Rough figures, taken from calculations and perturbed at random.

Approximate PBE0 binding energy of the complex (F_O^+ + N_O^- → (F_O-N_O)^0, positive means attraction) for the N_O-F_O associate in c-indium oxide: about 0.88 eV.
Using approximate HSE06, we find that the binding energy of the complex (N_Si^+ + Zn_Si^- → (N_Si-Zn_Si)^0, positive means attraction) for the Zn_Si-N_Si associate in diamond cubic silicon is 2.03 eV.
The short answer is that the approximate r2SCAN binding energy of the complex (V_Ga^0 + H_i^+ → (V_Ga-H_i)^+, positive means attraction) for the H_i-V_Ga associate in wurtzite gallium nitride (P63mc, No. 186) is 2.69 eV.
Turning to the P_Si-Mg_Si associate in alpha-quartz silica (P3221, No. 154) (remark: the host may rearrange around Mg_Si–P_Si(+1); the host may rearrange around Mg_Si(0)), the approximate HSE06 binding energy of the complex (Mg_Si^0 + P_Si^+ → (Mg_Si-P_Si)^+, positive means attraction) amounts to 0.96 eV.
The value we adopt for the approximate HSE06 binding energy of the complex (Fermi level at the valence band maximum, positive means attraction) of Si on In's site next to Zn on In's site in zinc-blende InP (F-43m) is about 0.39 eV.
For reference, the approximate PBE0 binding energy of the complex (F_O^+ + Hf_Zr^0 → (F_O-Hf_Zr)^+, positive means attraction) for the Hf_Zr-F_O associate in m-zirconia is about -0.11 eV.
For Hf on La's site next to a vacancy of La in hexagonal La2O3 (P-3m1), the binding energy of the complex (Hf_La^+ + V_La^3- → (Hf_La-V_La)^2-, positive means attraction) expected from approximate PBE0 is 0.34 eV.
Using approximate HSE06, we find that the binding energy of the complex (Sn_Ga^+ + Sn_In^+ → (Sn_Ga-Sn_In)^2+, positive means attraction) for Sn on Ga's site next to Sn on In's site in InGaZnO4 (P2/m, an ordered alloy) is -0.3 eV.
